ML-r2SCAN meta-GGA predicts that MoPd$_8$Pt$_2$ in No. 2 has a lowest unscreened intraband plasma energy over electric-field directions of 2.92 eV.
ML-r2SCAN+rVV10 gives La (111) [Fm$\bar{3}$m] on FeAs$_2$ (101) [Pnnm] an interface dipole potential of -1.41 eV.
ML-r2SCAN+rVV10 predicts that Cs$_2$NaBCl$_6$ in No. 225 has a Θ$_D$ of 219 K.
ML-r2SCAN+U gives Tb2CoSnO6 in P21/c (remark: 4f levels left out) an estimated E$_g$^dir of 3.51 eV.
ML-r2SCAN+U+rVV10 shifted to the HSE06 gap gives Be$_5$SnO$_{12}$ in No. 12 a threshold energy for direct absorption of 10 per micrometer of 6.17 eV.
ML-r2SCAN meta-GGA predicts that La$_2$RuIn in No. 123 has an elastic constant C$_{33}$ of 79 GPa.
ML-HSE06 hybrid DFT gives Zn4Bi2Te3 in I41/amd an estimated band gap with SOC of 0.08 eV.
ML-r2SCAN meta-GGA predicts that TiPd$_2$In in No. 194 has a transverse acoustic velocity of 1.96 km s⁻¹.
ML-r2SCAN meta-GGA predicts that Co2PtSi4 in R-3m has an elastic constant C$_{44}$ of 80.1 GPa.
ML-r2SCAN meta-GGA gives La$_8$Sn$_5$Bi in No. 82 a cohesive energy with SOC of 4.39 eV atom⁻¹.
ML-r2SCAN+rVV10 gives Mg$_8$Hg$_7$IrTe$_{16}$ in No. 160 a magnetisation μ$_{0M}$ of 0.003 T.
ML-r2SCAN meta-GGA gives Ba5Sn2O9 in C2/m (at 300 K) a κ$_L$ of 1.95 W/(m K).
ML-r2SCAN with spin–orbit coupling gives Ga2SnGeS6 in Fdd2 a valence-band spin-splitting constant of 0.0669 eV Å.
ML-r2SCAN meta-GGA gives Sr$_8$Al$_{18}$In$_6$CuPt$_3$ in No. 123 a free-carrier plasma energy without interband screening of 3.13 eV.
ML-r2SCAN+rVV10 predicts that LaMgAgBi2 in I-4m2 has a VLT (10 nm film) of 23.9 %.
ML-r2SCAN meta-GGA predicts that SrPd4Si2 in P42/mnm has an elastic constant C$_{11}$ of 173 GPa.
ML-r2SCAN+rVV10 and r2SCAN gives PuBi$_7$F$_{39}$ in No. 59 an E$_b$ (hole polaron) of 293 meV.
ML-r2SCAN meta-GGA predicts that BaV$_2$O$_6$ in No. 62 has an effective LO phonon energy ħω_LO of 54.2 meV.
ML-r2SCAN meta-GGA predicts that Na$_2$CaNpCl$_8$ in No. 82 has a mass per unit volume of 3.24 g/cc.
ML-r2SCAN meta-GGA predicts that Sr$_3$Zn$_4$F$_{18}$ in No. 217 has a net magnetization of 0.114 Bohr magnetons per atom.
ML-r2SCAN meta-GGA predicts that Mg4GeTa3N8 in R-3m has a ρλ of 18.1 ×10⁻¹⁶ Ω m².
ML-r2SCAN+rVV10 with HSE06 band edges gives hydrogen in an interstitial position ($\mathrm{H_{i}}$) in InGa$_2$As$_3$ in No. 9 (in the growth environment that most promotes this defect) (remark: further charges may be stable) a ΔE$_f$(q = -1) with the Fermi energy at the VBM of 2.99 eV.
ML-HSE06 hybrid DFT predicts that CaGa$_2$GeO$_6$ in No. 14 has an estimated band gap with SOC of 4.73 eV.
ML-r2SCAN+rVV10 predicts that P-3m1 HfS2(0001) on C2/c LuNbO4(110) has an interface dipole potential of 0.02 eV.
ML-r2SCAN with HSE06 band edges predicts that substitutional aluminum on the tin site (AlSn) in MnSn$_2$ in No. 98 (remark: further charges may be stable) has a (0/-) charge transition level below the CBM of 0.61 eV.
ML-r2SCAN meta-GGA gives Y$_2$AlSi$_3$ in No. 69 an RMS Fermi velocity of 6.15 ×10⁵ m/s.
ML-HSE06 hybrid DFT predicts that TlLaS2 in P63/mmc has an estimated E$_g$^dir of 3.04 eV.
ML-r2SCAN shifted to the HSE06 gap predicts that Rb$_2$PbZr$_3$O$_8$ in No. 160 has a n$_o$(589 nm) of 2.03.
ML-r2SCAN+rVV10 predicts that K8Te3PdI2Br18F4 in P21 has an estimated change in band gap per unit volumetric strain of 1.29 eV.
ML-r2SCAN meta-GGA predicts that Al$_4$Zn$_2$Fe$_2$Co$_2$NiPt$_9$ in No. 38 has an elastic constant C$_{12}$ of 156 GPa.
ML-r2SCAN meta-GGA gives La2In3Sb5O20 in Pnma an estimated smallest same-k valence-to-conduction gap with SOC of 2.13 eV.
ML-r2SCAN meta-GGA predicts that LaCu$_5$In$_7$ in No. 44 has a reflectivity (633 nm) of 70.3 %.